Estimates, from a fitted model

# ML-estimated band gap [electron-volts]; ML-estimated formation enthalpy [eV/atom]
Ba3Sn0.29Bi2.71Se8: 0.86, -1.18
Ca$_{0.56}$Ba$_{0.44}$La$_2$S$_4$: 2.67, -2.46
BaZrS$_{0.3}$Te$_{2.7}$: 0.55, -1.49
Ca$_{0.75}$Mo$_{0.25}$GeO$_3$: 3.39, -2.43
trigonal CeAgCdSb$_2$ (P-3m1): 0.38, -0.60
SiAsPt: 0.78, -0.52
GeSe$_{1.8}$Te$_{0.2}$: 1.89, -0.31
AgBi3As2S2: 0.54, -0.16
Li$_2$In$_2$Si$_{0.3}$Ge$_{0.7}$S$_6$: 3.43, -0.95
Na$_2$ZrCl$_4$I$_2$: 2.95, -1.80
Ga$_2$GePb$_{0.8}$Ca$_{0.2}$O$_6$: 3.90, -2.00
Sm$_2$Cl$_2$(SbO$_5$)$_3$: 4.67, -1.57
Ca$_{0.05}$Cu$_{0.95}$AgO$_2$: 0.87, -0.51
rhombohedral CsSn$_{0.48}$Ge$_{0.52}$Br$_3$ (R3m): 2.06, -1.32
Bi$_2$Te$_{2.95}$O$_{0.05}$: 0.19, -0.17
tetragonal ZnSn$_{0.6}$Ge$_{0.4}$Sb$_2$ (I-42d): 0.37, -0.09
Hg0.75Mg0.25Sc2S4: 1.86, -1.70
Sr$_2$Mg(GdO$_3$)$_2$: 5.60, -3.43
Co$_{0.85}$Ca$_{0.15}$N: 0.55, -0.19
rhombohedral La$_4$Ge$_3$S$_6$O$_{5.99}$B$_{0.01}$ (R-3): 3.67, -2.36
As6Cu3Gd4O24: 3.22, -2.11
Ga$_{0.3}$In$_{0.7}$P: 1.71, -0.40
Cs9CeBi2O9: 2.67, -1.76
SrNiGeS$_4$: 1.82, -1.03
Al0.95In0.05As0.56Sb0.44: 1.64, -0.41
KAuBr$_4$O$_{12}$: 2.81, -0.21
CsScTe$_2$O$_6$: 3.95, -2.03
rhombohedral NaZn$_4$P$_3$ (R-3m): 1.49, -0.40
Tl$_9$BiTe$_{1.5}$S$_{4.5}$: 0.60, -0.33
ZnH$_8$O$_5$: 5.77, -1.17
Fe2BAs0.3P2.7O12: 3.37, -2.24
GeNiN$_2$: 1.83, -0.08